Surrogate-model predictions for possibly hypothetical materials (not first-principles results).

ML-r²SCAN predicts that amorphous Mg57Si43 oxynitride with 6% N (remark: a learned potential made the glass) has a predicted gap with tail states of 3.69 eV.
ML-r²SCAN gives amorphous Si51Ta32Sc13Y4 oxide (remark: a learned potential made the glass) a predicted gap with tail states of 3.99 eV.
ML-HSE06 predicts that a-(Al$_2$O$_3$)$_{0.527}$(SiO$_2$)$_{0.351}$(MgO)$_{0.122}$ (remark: a learned potential made the glass) has a predicted gap with tail states of 5.35 eV.
ML-r²SCAN+D3 gives a-Ge$_7$As$_{64}$Te$_{23}$S$_6$ (remark: a learned potential made the glass) a predicted gap without tail states of 1.19 eV.
ML-HSE06 predicts that amorphous Te89Y11 oxynitride with 12% N (remark: a learned potential made the glass) has a predicted gap with tail states of 3.13 eV.
ML-r²SCAN gives a-(TeO$_2$)$_{0.59}$(MgO)$_{0.41}$ (remark: a learned potential made the glass) a predicted gap with tail states of 2.62 eV.
ML-r²SCAN predicts that a-(GeO$_2$)$_{0.88}$(MgO)$_{0.12}$ (remark: a learned potential made the glass) has a predicted gap with tail states of 3.47 eV.
ML-r²SCAN+D3 gives a-Ga$_{14}$Sb$_{21}$Te$_{65}$ (remark: a learned potential made the glass) a predicted gap without tail states of 1.02 eV.
ML-HSE06 predicts that a-(Ta$_2$O$_5$)$_{0.653}$(SiO$_2$)$_{0.305}$(Y$_2$O$_3$)$_{0.042}$ (remark: a learned potential made the glass) has a predicted gap with tail states of 4.72 eV.
ML-HSE06 predicts that a-(Al$_2$O$_3$)$_{0.315}$(Y$_2$O$_3$)$_{0.223}$(SiO$_2$)$_{0.308}$(TiO$_2$)$_{0.154}$ (remark: a learned potential made the glass) has a predicted gap with tail states of 4.74 eV.
ML-HSE06 gives a-(SiO$_2$)$_{0.491}$(MgO)$_{0.311}$(Y$_2$O$_3$)$_{0.126}$(Sc$_2$O$_3$)$_{0.072}$ (remark: a learned potential made the glass) a predicted gap with tail states of 5.60 eV.
ML-HSE06 gives amorphous Si76Sr9La9Al6 oxide (remark: a learned potential made the glass) a predicted gap with tail states of 5.68 eV.
ML-HSE06 gives a-(MgO)$_{0.75}$(Al$_2$O$_3$)$_{0.225}$(Ta$_2$O$_5$)$_{0.025}$ (remark: a learned potential made the glass) a predicted gap with tail states of 4.72 eV.
ML-r²SCAN+D3 predicts that a-Ga$_8$Si$_{13}$Sb$_{12}$Se$_{67}$ (remark: a learned potential made the glass) has a predicted gap without tail states of 1.74 eV.
ML-r²SCAN gives a-Mg$_{0.58}$Si$_{0.37}$Ta$_{0.05}$O$_{0.815}$N$_{0.42}$ (remark: a learned potential made the glass) a predicted gap with tail states of 3.10 eV.
ML-HSE06 predicts that a-(SiO$_2$)$_{0.817}$(Y$_2$O$_3$)$_{0.13}$(Sc$_2$O$_3$)$_{0.053}$ (remark: a learned potential made the glass) has a predicted gap with tail states of 5.84 eV.